Estimated by a model fitted to DFT

| Compound | Symmetry | Case | Functional | Remark | Result |
|---|---|---|---|---|---|
| zinc blende BN | - | complex formed by a Be dopant on a B site and a Ca dopant on a B site | ML-estimated HSE | - | binding energy (positive if they attract) (Be_B(-1) + Ca_B(-1) → Be_B–Ca_B(-2)) -0.99 eV |
| rhombohedral LaAlO$_3$ | R$\bar{3}$c | complex formed by an Ag dopant on an Al site and a Hf dopant on an Al site | ML-estimated HSE | - | binding energy (positive if they attract) (Ag_Al(+2) + Hf_Al(+1) → Ag_Al–Hf_Al(+3)) -0.16 eV |
| 2H-WSe2 | P63/mmc | B on W's site next to a vacancy of W | surrogate HSE | shallow levels aren't counted | transition level above valence band (0/-1) 0.45 eV |
| beta-Si$_3$N$_4$ | P6$_3$/m | complex formed by a Mg dopant on a Si site and a Sc dopant on a Si site | surrogate HSE | shallow levels aren't counted | transition level above valence band (-1/-2) 1.36 eV |
| α-Al$_2$O$_3$ | R$\bar{3}$c | complex formed by a C dopant on an O site and a Nb dopant on an Al site | surrogate HSE | - | binding energy (positive if they attract) (C_O(+2) + Nb_Al(+2) → C_O–Nb_Al(+4)) -0.59 eV |
| m-ZrO$_2$ | - | complex formed by a Mn dopant on a Zr site and an Y dopant on a Zr site | surrogate HSE | - | binding energy (positive if they attract) (Fermi level at the host's own trapped hole's level) 0.24 eV |
| α-quartz GeO$_2$ | - | complex formed by a Ca dopant on a Ge site and an Y dopant on a Ge site | estimated HSE | - | binding energy (positive if they attract) (Fermi level at mid-gap) 0.69 eV |
| sinoite (Si$_2$N$_2$O) | - | complex formed by an O-site vacancy and Be at an interstitial site | estimated HSE | - | binding energy (positive if they attract) (v_O(-1) + Be_i(0) → v_O–Be_i(-1)) 1.96 eV |
| rutile SnO2 | P42/mnm | As on O's site next to N on O's site | ML-estimated HSE | shallow levels aren't counted | transition level below conduction band (+2/0) 0.69 eV |
| zinc blende InP | - | He diffusing interstitially, charge state +2 | ML-r²SCAN | - | migration barrier 1 eV |
| w-AlN | - | complex formed by a Mn dopant on an Al site and a N-site vacancy | estimated HSE | shallow levels aren't counted | transition level above valence band (-1/-2) 5.11 eV |
| zinc blende SiGe | - | complex formed by a Si-site vacancy and Cr at an interstitial site, long-range-ordered alloy | ML-HSE | shallow levels aren't counted | transition level above valence band (+1/0) 0.07 eV |
| diamond cubic Si | Fd-3m | Bi on Si's site next to Sc on Si's site | estimated HSE | - | binding energy (positive if they attract) (between neutral defects) 1.63 eV |
| wurtzite GaN | P6$_3$mc | complex formed by an Al dopant on a Ga site and a Mo dopant on a Ga site | estimated HSE | shallow levels aren't counted | transition level above valence band (+2/+1) 1.52 eV |
| monoclinic HfO$_2$ | - | complex formed by a Cu dopant on a Hf site and a Si dopant on a Hf site | ML-predicted HSE | - | binding energy (positive if they attract) (Cu_Hf(-3) + Si_Hf(-1) → Cu_Hf–Si_Hf(-4)) 0.35 eV |
| SiO2 | P3221 | I migration by the interstitial mechanism, α-quartz, charge -1 | estimated r²SCAN | - | migration barrier 0.37 eV |
| tungstenite (WS$_2$) | P6$_3$/mmc | complex formed by a Ca dopant on a W site and a La dopant on a W site | ML-predicted HSE | shallow levels aren't counted | transition level above valence band (-2/-3) 1.39 eV |
| zinc blende ZnTe | - | complex formed by a Be dopant on a Zn site and Fe at an interstitial site | ML-HSE | - | binding energy (positive if they attract) (Fermi level at the conduction band's bottom) 0.14 eV |
| BeO | P63mc | Mo migration by the interstitial mechanism, wurtzite, charge +1 | surrogate HSE | - | migration barrier 1.8 eV |
| 3C-SiC | F$\bar{4}$3m | complex formed by an Al dopant on a Si site and a Zn dopant on a C site | ML-HSE | shallow levels aren't counted | transition level above valence band (-1/-2) 1.85 eV |
| fluorite-type CaF$_2$ | - | Cr diffusing interstitially, charge state +1 | estimated r²SCAN | - | migration barrier 1.72 eV |
| hexagonal La$_2$O$_3$ | P$\bar{3}$m1 | complex formed by a Ba dopant on a La site and a Sr dopant on a La site | surrogate HSE | shallow levels aren't counted | transition level above valence band (0/-2) 0.87 eV |
| cubic Sc$_2$O$_3$ | - | complex formed by a Ni dopant on a Sc site and a Sc-site vacancy | surrogate HSE | shallow levels aren't counted | transition level above valence band (-1/-2) 1.99 eV |
| TiO2 | P42/mnm | Pt migration by the interstitial mechanism, rutile, charge 0 | estimated r²SCAN | - | migration barrier 1 eV |